Calculated results with some random noise added

Compound	Symmetry	Case	Method	Remark	Result
c-boron nitride	-	C incorporated on the N sublattice neighboring S incorporated on the N sublattice	approximate DFT-HSE06	-	binding energy (positive if they attract) (C_N(0) + S_N(+1) → C_N–S_N(+1)) 0.18 eV
diamond-cubic germanium	-	In-vacancy complex	approximate DFT-HSE06	-	binding energy (positive if they attract) (between neutral defects) 1.75 eV
wurtzite aluminum nitride	-	Ga incorporated on the Al sublattice neighboring Y incorporated on the Al sublattice	approximate DFT-HSE06	-	binding energy (positive if they attract) (Ga_Al(0) + Y_Al(+1) → Ga_Al–Y_Al(+1)) -0.14 eV
zinc-blende gallium arsenide	-	B incorporated on the Ga sublattice neighboring Cu incorporated on the Ga sublattice	approximate DFT-HSE06	-	binding energy (positive if they attract) (between neutral defects) -0.05 eV
monoclinic gallium oxide	-	Fe incorporated on the Ga sublattice neighboring N incorporated on the O sublattice	approximate DFT-HSE06	-	binding energy (positive if they attract) (Fe_Ga(0) + N_O(-1) → Fe_Ga–N_O(-1)) -0.12 eV
α-quartz silica	-	C incorporated on the O sublattice neighboring Ga incorporated on the Si sublattice	approximate DFT-HSE06	C_O–Ga_Si(+3) can rearrange into a lower defect; C_O–Ga_Si(+3) may not be converged; C_O–Ga_Si can rearrange into a lower defect; the host may rearrange around C_O–Ga_Si(+3)	binding energy (positive if they attract) (C_O(+2) + Ga_Si(+1) → C_O–Ga_Si(+3)) 6.11 eV
wurtzite zinc oxide	-	Ag incorporated on the Zn sublattice neighboring Mg incorporated on the Zn sublattice	approximate DFT-HSE06	-	binding energy (positive if they attract) (Fermi level at the conduction band's bottom) 0 eV
monoclinic zirconia	#14	Sc incorporated on the Zr sublattice neighboring an O monovacancy	approximate DFT-HSE06	-	binding energy (positive if they attract) (Sc_Zr(0) + v_O(+2) → Sc_Zr–v_O(+2)) 0.3 eV
C	Fd-3m	As on C's site next to S on C's site	approximate DFT-HSE06	As_C–S_C(0) has rearranged away from the named sites; the host may rearrange around As_C–S_C(0)	binding energy (positive if they attract) (between neutral defects) 3.1 eV
silicon-I	-	substitutional Au dopant neighboring a H interstitial	approximate DFT-HSE06	-	binding energy (positive if they attract) (Au_Si(-1) + H_i(-1) → Au_Si–H_i(-2)) 1.32 eV
monoclinic hafnium oxide	#14	In incorporated on the Hf sublattice neighboring Y incorporated on the Hf sublattice	approximate DFT-HSE06	-	binding energy (positive if they attract) (Fermi level at mid-gap) -0.45 eV
rhombohedral lanthanum aluminate	#167	Mg incorporated on the Al sublattice neighboring Si incorporated on the Al sublattice	approximate DFT-HSE06	-	binding energy (positive if they attract) (Mg_Al(+1) + Si_Al(+1) → Mg_Al–Si_Al(+2)) -0.17 eV
4H-SiC	P63mc	vacancy of Si next to interstitial F	approximate DFT-HSE06	v_Si–F_i(+1) can rearrange into a lower defect; v_Si–F_i can rearrange into a lower defect; v_Si can rearrange into a lower defect	binding energy (positive if they attract) (v_Si(0) + F_i(+1) → v_Si–F_i(+1)) 3.16 eV
α-alumina	#167	C incorporated on the Al sublattice neighboring the O self-interstitial	approximate DFT-HSE06	-	binding energy (positive if they attract) (C_Al(+1) + O_i(+1) → C_Al–O_i(+2)) 1.28 eV
beta-silicon nitride	-	O incorporated on the N sublattice neighboring a Si monovacancy	approximate DFT-HSE06	the host may rearrange around O_N–v_Si(+1); O_N–v_Si can rearrange into a lower defect; v_Si can rearrange into a lower defect	binding energy (positive if they attract) (O_N(+1) + v_Si(0) → O_N–v_Si(+1)) 2 eV
ZrSiO4	I41/amd	La on Zr's site next to N on O's site	approximate DFT-HSE06	La_Zr–N_O(+4) may not be converged; the host may rearrange around La_Zr–N_O(+4); N_O(+5) can rearrange into a lower defect; N_O(+5) may not be converged; the host may rearrange around N_O(+5)	binding energy (positive if they attract) (La_Zr(-1) + N_O(+5) → La_Zr–N_O(+4)) 1.21 eV
quartz-type germanium dioxide	-	Y incorporated on the Ge sublattice neighboring an O monovacancy	approximate DFT-HSE06	Y_Ge can rearrange into a lower defect	binding energy (positive if they attract) (Fermi level at mid-gap) 2.11 eV
HfZrO4	Pc	Ta on Hf's site next to a vacancy of O, an ordered alloy	approximate DFT-HSE06	some electrons of Ta_Hf(-3) may be the host's own	binding energy (positive if they attract) (Ta_Hf(-3) + v_O(0) → Ta_Hf–v_O(-3)) 1.81 eV
2H-molybdenum disulfide	#194	C incorporated on the S sublattice neighboring F incorporated on the S sublattice	approximate DFT-HSE06	-	binding energy (positive if they attract) (Fermi level at the conduction band's bottom) 1.1 eV
bixbyite indium oxide	#206	Hf incorporated on the In sublattice neighboring W incorporated on the In sublattice	approximate DFT-HSE06	-	binding energy (positive if they attract) (between neutral defects) -0.34 eV
cubic yttrium oxide	-	Al incorporated on the Y sublattice neighboring Zr incorporated on the Y sublattice	approximate DFT-HSE06	-	binding energy (positive if they attract) (Al_Y(0) + Zr_Y(+1) → Al_Y–Zr_Y(+1)) 0.09 eV
hafnon (hafnium silicate)	-	oxygen–silicon divacancy	approximate DFT-HSE06	v_O–v_Si can rearrange into a lower defect; v_Si(-4) may not be converged; v_Si can rearrange into a lower defect	binding energy (positive if they attract) (v_O(+2) + v_Si(-4) → v_O–v_Si(-2)) 6.1 eV
hexagonal lanthanum oxide	#164	Al incorporated on the La sublattice neighboring Al incorporated on the La sublattice	approximate DFT-HSE06	-	binding energy (positive if they attract) (Al_La(0) + Al_La(+1) → Al_La–Al_La(+1)) 0.34 eV
ZB indium phosphide	-	Se incorporated on the P sublattice neighboring Se incorporated on the P sublattice	approximate DFT-HSE06	-	binding energy (positive if they attract) (between neutral defects) -0.55 eV
IGZO	#10	Al incorporated on the Zn sublattice neighboring a Ga monovacancy, ordered alloy structure	approximate DFT-HSE06	the host may rearrange around Al_Zn–v_Ga(+1); Al_Zn–v_Ga can rearrange into a lower defect; the host may rearrange around v_Ga(0); v_Ga can rearrange into a lower defect	binding energy (positive if they attract) (Fermi level at the valence band's top) 0.61 eV
wurtzite gallium nitride	-	S incorporated on the N sublattice neighboring S incorporated on the N sublattice	approximate DFT-HSE06	-	binding energy (positive if they attract) (between neutral defects) -0.52 eV